Estimates, from a fitted model

# ML-estimated formation enthalpy per atom [eV/at.]
MgH3 [Pm-3m] | -0.11
Tc2Bi3 | 0.12
SrBePbF6 | -3.33
SnSb4Hg6Cl6 | -0.56
As4In6Se15 | -0.40
Ag10O18S2Se3 | -0.79
HoSnF7 | -3.41
Ge2P [Imm2, orthorhombic] | -0.06
Al2BaSe4 | -1.56
SrPt | -0.76
TmLa | -0.05
PrTmO3 | -3.85
Zr14Ge19 | -0.80
Rb2KLuCl6 [Fm-3m] | -2.45
ZnCr3 | 0.00
Ga2HCl5S | -1.13